ML-r2SCAN+D4 predicts that the (0001) face of BiCl<sub>2</sub> (P6<sub>3</sub>/mmc) has an E<sub>vac</sub> − E<sub>VBM</sub> of 6.24 eV. ML-LDA gives the (10-1) surface of Mn3CrS8 (C2) a WF of 6.05 eV. ML-r2SCAN+rVV10 gives BiHg<sub>4</sub>S<sub>2</sub>Cl<sub>5</sub> (P2<sub>1</sub>) a shear modulus μ of 8.6 GPa. ML-r2SCAN gives LuSc3O6 (Imm2) a shear modulus μ of 78 GPa. ML-r2SCAN+rVV10 gives a-TaGaAs (atomic ratio Ta:Ga:As = 69:12:19) (remark: a learned potential made the glass) a ρ of 13.85 g/cm3. ML-r2SCAN+rVV10 gives bilayer HgCdAsI (remark: this method failed a lab check) an ideal work of separation of 0.318 J/m^2. ML-HSE06 predicts that CaWNF<sub>5</sub> (Cm) has a total (electronic + ionic) dielectric constant of 5.72. ML-r2SCAN+rVV10 on a learned potential's paths predicts that silver vacancy hopping in BaSr<sub>3</sub>La<sub>4</sub>Ag<sub>4</sub>Te<sub>12</sub> (C2/c) (ion charge: 1, path: the easiest) has a barrier height for migration of 0.96 eV. ML-r2SCAN predicts that Hf<sub>2</sub>Zr<sub>6</sub>C<sub>5</sub>O<sub>4</sub> (R-3) has a ΔH<sub>f</sub> of -1.99 eV per atom. ML-r2SCAN predicts that Ir<sub>3</sub>O<sub>2</sub>Si (Cmmm) has a bulk modulus B<sub>0</sub> of 230 GPa. ML-r2SCAN+rVV10 predicts that non-crystalline GeTeSe (atomic ratio Ge:Te:Se = 6:79:15) (remark: a learned potential made the glass) has a per-atom formation energy of 0.09 eV per atom. ML-HSE06 + spin-orbit coupling gives GaAs/In0.625Ga0.375As on GaAs(001) (remark: this method failed a lab check) a barrier height for electrons going from GaAs to In<sub>0.625</sub>Ga<sub>0.375</sub>As of -0.47 eV.